These calculated values have been blurred a little, so none is exact

At the approximate HSE06 level, the nearest-neighbour pair of Sn substituting for Ga and the F_N substitutional defect in wurtzite GaN shows a binding energy (positive if they attract) (F_N(0) + Sn_Ga(+1) → F_N–Sn_Ga(+1)) of 1.49 eV. At the approximate HSE06 level, Al on the La site paired with a vacant O site in hexagonal La2O3 (P-3m1) shows an energy lowering upon pairing, Al_La(0) + v_O(0) → Al_La–v_O(0) of -0.01 eV.